Machine-learning estimates, not calculations

{"compound": "zinc-blende BN", "system": "substitutional Ti on the B site in the first coordination shell of substitutional Si on the B site", "method": "estimated HSE06", "energy lowering upon pairing, Si_B(+1) + Ti_B(-1) → Si_B–Ti_B(0) [eV]": 1.23}
{"compound": "wurtzite ZnO", "system": "I_O substitutional defect with the Zn monovacancy as its nearest neighbour", "method": "estimated HSE06", "binding energy (positive if they attract) (I_O(+1) + v_Zn(-2) → I_O–v_Zn(-1)) [eV]": 2.69}
{"compound": "hexagonal lanthanum oxide", "system": "complex of As incorporated on the La sublattice and vanadium in an interstitial position", "method": "surrogate DFT-HSE06", "binding energy (positive if they attract) (As_La(-2) + vanadium_i(0) → As_La–vanadium_i(-2)) [eV]": 2.16}
{"compound": "zinc-blende SiGe", "space_group": "F-43m", "system": "complex of a F_i interstitial and an O_i interstitial, an ordered alloy", "method": "ML-predicted HSE06", "complex binding energy, F_i(-1) + O_i(0) → F_i–O_i(-1) [eV]": 0.48}
{"compound": "germanium", "system": "Pd in place of one Ge atom next to an O interstitial", "method": "estimated HSE06", "complex binding energy for total charge -1 [eV]": 0.46}
{"compound": "wurtzite AlN", "space_group": "P63mc", "system": "Sr occupying one Al site next to C on the Al sublattice", "method": "ML-HSE06", "binding energy (positive if they attract) (C_Al(+1) + Sr_Al(-1) → C_Al–Sr_Al(0)) [eV]": 1.44}
{"compound": "4H-SiC", "space_group": "P63mc", "system": "nearest-neighbour pair of Si at a site normally held by C and an empty C lattice site", "method": "ML-estimated HSE06", "binding energy of the pair in charge state +2 [eV]": 0.81}
{"compound": "monoclinic HfO2", "system": "Sn atom occupying a Hf site paired with a N atom at an interstitial site", "method": "ML-estimated HSE06", "energy gain upon Sn_Hf(0) + N_i(+3) → Sn_Hf–N_i(+3) [eV]": 0.56}
{"compound": "C", "space_group": "Fd-3m", "system": "chlorine at a carbon site paired with an oxygen interstitial", "method": "surrogate HSE06", "binding energy (positive if they attract) (Cl_C(+3) + O_i(0) → Cl_C–O_i(+3)) [eV]": 1.19}
{"compound": "wurtzite GaN", "system": "Ca_Ga-La_Ga pair", "method": "ML-estimated HSE06", "complex binding energy, Ca_Ga(0) + La_Ga(+1) → Ca_Ga–La_Ga(+1) [eV]": 0.26}
{"compound": "sapphire (Al2O3)", "system": "P on the Al site paired with Y on the Al site", "method": "ML-estimated HSE06", "neutral complex dissociation energy [eV]": 0.47}
{"compound": "quartz-type GeO2", "system": "complex of a V_Ge vacancy and a Ni interstitial", "method": "surrogate HSE06", "fixed-charge binding energy for v_Ge(-1) + Ni_i(0) → v_Ge–Ni_i(-1) [eV]": 4.03}